Approximate values from a learned model for known or invented materials (not calculations):

Crystal; Space group; System; Theory; Remark; Result
Co₃Ga₉Mn₅Zr₆; I-4m2, #119; -; ML-DFT (r2SCAN); -; bulk modulus B 114 GPa
aluminum antimonide/AlGaP (Al fraction 0.9375) heterostructure (substrate: InP(110)); -; -; ML-HSE06 + SOC; this method failed a lab check; conduction band offset ΔEc (positive if lower in the first layer) -0.35 eV
AgAl₃Zn₃; P6₃/m, #176; -; ML-DFT (r2SCAN); -; intrinsic resistivity at 300 K 7.7 μΩ-cm
AgF₁₀MnRb₄; C222, #21; -; ML-r2SCAN+U; -; E_f -2.61 eV atom⁻¹
aktashite (As₄Cu₆Hg₃S₁₂); -; -; ML-r2SCAN+rVV10; without LO-TO splitting; ω_max(Γ) 368 cm-1
BiLaRb₂Te₄; P2/m, #10; at 300 K; ML-r2SCAN+rVV10; -; lattice thermal conductivity κ_pure of isotopically pure material 1.27 W/m·K
Bi₂RuY₆; P-62m, #189; (10-10) surface; ML-r2SCAN+rVV10; -; work function 3.12 eV
Be₇N₆Si; P-4m2, #115; temperature: 300; ML-DFT (r2SCAN); -; isotopically pure average lattice thermal conductivity at 300 K (r2SCAN, BTE) 35 W/m·K
orthorhombic palladium tetrafluoride (110)/monoclinic tantalum oxynitride (111) heterostructure; -; -; ML-r2SCAN+rVV10 with HSE06 band edges; -; valence band offset ΔEv (positive if lower in the substrate) -1.15 eV
Dy4NiCu; F-43m; -; ML-DFT (r2SCAN); -; ωp 1.48 eV
Be₂GeLu₂O₇; P-42₁m, #113; -; ML-DFT (r2SCAN); -; conduction-band effective mass 0.47 mₑ
rhombohedral LiRhO₂ (0001)/orthorhombic tantalum(V) nitride (023) heterostructure; -; -; ML-r2SCAN+rVV10 with HSE06 band edges; -; valence band offset ΔEv (positive if lower in the substrate) -0.08 eV
a-SiGeOxNy (Si:Ge = 64:36, O:N = 45:55); -; -; ML-r2SCAN+rVV10; a learned potential made the glass; mass per unit volume 3.42 g/cc
amorphous SiO2–TiO2 (89 mol% SiO2, 11 mol% TiO2); -; -; ML-r2SCAN+rVV10; a learned potential made the glass; mass per unit volume 2.30 g/cc
In₀.₃₁₂₅Al₀.₅₆₂₅Ga₀.₁₂₅P/AlGaAs (Al fraction 0.3125) heterostructure (substrate: GaAs(110)); -; -; ML-HSE06 + SOC; this method failed a lab check; valence band offset ΔEv (positive if lower in the second layer) -0.59 eV
Ti-terminated pentatitanium trisilicide (10−11) (Mn5Si3 structure) with a gold (001) overlayer; -; -; ML-r2SCAN+rVV10; this method failed a lab check; W_sep 3.53 J/m^2
Mg₂P₃SbSi₂; C2, #5; (11-1) surface; ML-DFT (r2SCAN); -; surface energy per unit area 0.77 J/m^2
amorphous Si15Ge12Se73; -; -; ML-r2SCAN+D3; a learned potential made the glass; predicted energy gap excluding band tails 1.92 eV
Y2Al2Zn2Cu3Pt6; I-4m2; -; ML-DFT (r2SCAN); -; ωp 4.27 eV
titanium disilicide (010) (C54 structure) with a rhenium (0001) overlayer; -; -; ML-r2SCAN+rVV10; this method failed a lab check; W_sep 4.31 J/m^2
Mn₂Pd₂Tm; I4/mmm, #139; -; ML-DFT (r2SCAN); -; modulus of rigidity 41.5 GPa
a-Lu₀.₉Zr₀.₁O₁.₅₅ deposited on gallium nitride; -; -; ML-r2SCAN with hybrid band edges; "a learned potential made the glass; this method failed a lab check"; CBO (insulator relative to the semiconductor) 1.38 eV
MoS₂Se₄W₂; P3, #143; -; ML-r2SCAN+rVV10; -; isotopically pure average lattice thermal conductivity at 300 K (r2SCAN, BTE) 53 W/m·K
amorphous SiO2/HfO2 with an oxide layer of 75% Sc and 25% Tl; -; -; ML-DFT (r2SCAN); "a learned potential made the glass; this method failed a lab check; the HfO2 is largely crystalline"; gate threshold voltage shift -0.397 V
ZnIn2P4; I-42d; -; ML-r2SCAN+rVV10; -; conduction-band effective mass 0.262 mₑ
Ga₃O₆Sc; C2, #5; -; ML-DFT (r2SCAN); -; E_f -2.50 eV atom⁻¹
Cr₄Hf₂KN₁₅Y₈; R-3m, #166; (10-14) surface; ML-DFT (r2SCAN); -; surface energy per unit area 1.44 J/m^2
BaF₆Zn₂; C2/m, #12; -; ML-DFT (r2SCAN); -; conduction-band effective mass 0.55 mₑ
lithium carbonate (001) (zabuyelite structure) with a hafnium (0001) overlayer; -; -; ML-r2SCAN+rVV10 with HSE06 band edges; -; Schottky barrier to the conduction band 2.55 eV
Tl3InAt4; I4/mmm; -; ML-r2SCAN+rVV10; -; predicted electronic band gap 1.15 eV
amorphous Si92La8 oxynitride with 20% N; -; -; ML-r2SCAN with HSE06's shift; "a learned potential made the glass; this method failed a lab check"; predicted Tauc bandgap Eg 5.61 eV
GeLaNbO₆; P3₂, #145; -; ML-DFT (r2SCAN); -; optical permittivity ε_opt 4.29